Ba2Sr4As3I3 (space group P-3m1); ML-r²SCAN+rVV10; effective mass of electrons: 0.46 m_e
Ca₄TiN₄ (space group P1̄, No. 2), (2̄21) facet, from the bulk band edges; ML-r²SCAN; valence band maximum below the vacuum level: 2.60 eV
Au₃TiO₄ (space group Pm3̄m, No. 221), (211) facet; ML-r²SCAN; E_vac − E_F: 5.63 eV
La₆Hf₁₂HgRh₃Au₂ (space group Cmmm, No. 65); ML-r²SCAN; predicted band gap: 0.00 eV
CaCoZn₁₁ (space group C2/m, No. 12); ML-r²SCAN; predicted band gap: 0.00 eV
a-SiAsSe (atomic ratio Si:As:Se = 6:27:67); ML-r²SCAN with HSE06's shift (remark: a learned potential made the glass; this method failed a lab check); predicted Tauc band gap: 1.66 eV
a-Y–Al–Bi–La–O (20.4 at.% Y, 8.8 at.% Al, 8 at.% Bi, 2.8 at.% La and 60 at.% O); ML-r²SCAN with HSE06's shift (remark: a learned potential made the glass; this method failed a lab check); predicted Tauc band gap: 3.87 eV
β-Ga₂O₃(100) contacted by Cu₂As; ML-r²SCAN with HSE06 band edges (remark: this method failed a lab check); n-type Schottky barrier height: 0.85 eV